Estimated by a model fitted to DFT

At the surrogate HSE06 hybrid DFT level, W on Al's site next to interstitial vanadium (V, which isn't a vacancy) in wurtzite AlN [P63mc] shows a binding energy (positive if they attract) (W_Al(0) + vanadium_i(+1) → W_Al–vanadium_i(+1)) of 1.43 eV. At the surrogate HSE06 hybrid DFT level, the nitrogen–copper complex (Nᵢ–Cuᵢ) in sinoite (disilicon dinitride oxide) shows a binding energy (positive if they attract) (Cu_i(-1) + N_i(-1) → Cu_i–N_i(-2)) of 2.83 eV. According to estimated HSE06 hybrid DFT, the oxygen–vacancy complex (Oᵢ–V_Al) in sapphire (aluminum(III) oxide) has a binding energy (positive if they attract) (between neutral defects) of 2.57 eV. According to estimated HSE06 hybrid DFT, the hydrogen–iron complex (Hᵢ–Feᵢ) in 4H-carborundum [P6₃mc, #186] has a binding energy (positive if they attract) (Fe_i(+1) + H_i(+1) → Fe_i–H_i(+2)) of 0.02 eV.